Machine-learning estimates, not calculations

Task: estimate the ML-predicted HSE06 result for a nearest-neighbor pair of S at a N site and O at a N site in beta-Si3N4.
Answer: binding energy of the 0 complex 1.32 eV

Task: estimate the surrogate HSE06 result for the 1NN complex of one Be atom in place of a host Si atom with La on the Si sublattice in Si2N2O (Cmc21) (remark: shallow levels aren't counted).
Answer: ε(0/-1) above the valence band maximum 1.61 eV

Q: What does ML-predicted r2SCAN give for Zr(i) [+2] in GaSb (F-43m) (zinc-blende)?
A: The migration energy is 1.45 eV.

Task: estimate the ML-estimated HSE06 result for Ca on Ga's site next to interstitial vanadium (V, which isn't a vacancy) in beta-Ga2O3 (C2/m).
Answer: binding energy Eb (isolated defects minus complex) for Ca_Ga⁻ + vanadium_i²⁺ → (Ca_Ga–vanadium_i)⁺ 0.99 eV

Q: What does ML-predicted HSE06 give for the Br_O-Se_O complex in α-quartz SiO2?
A: The pair binding energy at total charge +2 is -0.27 eV.

Task: estimate the estimated HSE06 result for the Ni interstitial immediately neighbouring the H_i defect in anatase TiO2 (I41/amd) (remark: shallow levels aren't counted).
Answer: thermodynamic +3/+2 level above the valence band 2.34 eV

Q: What does ML-HSE06 give for a Sn_B substitution beside barium substituting for boron in cubic BN?
A: The binding energy (positive if they attract) (Ba_B(0) + Sn_B(+1) → Ba_B–Sn_B(+1)) is 0.5 eV.

Q: What does ML-HSE06 give for Zn on Ge's site next to interstitial N in rutile GeO2 (remark: shallow levels aren't counted)?
A: The ε(0/-1) referenced to the valence band edge is 1.99 eV.

Task: estimate the surrogate HSE06 result for a complex of a Be_Hf substitution and a H_i interstitial in HfO2 (Pca21) (remark: shallow levels aren't counted).
Answer: transition level below conduction band (-1/-3) 1.39 eV

Q: What does surrogate HSE06 give for a vacancy of In next to interstitial O in zinc-blende InP?
A: The pair binding energy (v_In(0) + O_i(0) + h⁺ → v_In–O_i(+1)) is 1.41 eV.

Q: What does ML-estimated HSE06 give for vacancy-mediated iodine diffusion in GaN (P63mc) (wurtzite, on N's site, paired with a vacancy of N, charge +3)?
A: The energy barrier for diffusion (excluding formation) is 4.1 eV.

Task: estimate the surrogate HSE06 result for a single N interstitial paired with Fe at an interstitial site at nearest-neighbour distance in Si-I (remark: shallow levels aren't counted).
Answer: +1/0 level, VBM-referenced 0.55 eV

Q: What does ML-HSE06 give for a Cl_O substitution paired with a Na_Al substitution in α-Al2O3 (remark: shallow levels aren't counted)?
A: The thermodynamic charge transition level (+2/+1) from the valence band is 0.34 eV.

Task: estimate the surrogate HSE06 result for Ge on the Mg site next to N replacing an O atom in B1 MgO.
Answer: fixed-charge binding energy for Ge_Mg(0) + N_O(-1) → Ge_Mg–N_O(-1) 0.82 eV

Task: estimate the ML-predicted HSE06 result for a nearest-neighbor pair of substitutional P on the Si sublattice and Ag at a C site in 4H-SiC.
Answer: pair binding energy for a Fermi level at mid-gap 1.65 eV

Q: What does surrogate HSE06 give for the Na interstitial paired with the Sc-on-B substitution at nearest-neighbour distance in zinc-blende BAs?
A: The fixed-charge binding energy (q = +1) is 0.37 eV.